Properties predicted by machine learning for possibly hypothetical materials.

[ML-DFT-r2SCAN] c-BN (110)/V3Rh interface: interface energy = 3.64 J/m^2